Estimates, from a fitted model

ML-estimated bandgap [eV]
Li3P0.95V0.05O4: 4.91
Rb2ZrF2(SeO3)2: 4.77
BaZr4Cu3O12: 2.05
Mn6PS5Br (F-43m): 2.11
ZnCdSnO4: 2.93
Cs1.7Rb0.3PtI6 (Fm-3m): 1.27
C3Sr0.12H1.88 (P-1): 2.04
Ge2As2Te2Se2.91S0.09: 0.96
Tl3Sb2Cl9: 2.97
CsSiO2Br (Pm-3m): 6.27
LaInSe3 (Pnma): 1.15
ZrIr0.8Au0.2Sb: 1.17
SrLuF5: 10.14
As4EuO12Rb: 3.19
K6Ag7P3S14: 2.84
Na5PrHg2Te2Se4: 1.65